# Machine-learning estimates for possibly hypothetical materials (not simulated directly)

ML-DFT (r2SCAN) run on Mo3GaSi5 [P-421m] finished: estimated band gap Eg = 0.00 eV
ML-DFT (r2SCAN) run on rhombohedral Ge2Pb2SeS2O [R-3m] finished: estimated band gap Eg = 0.58 eV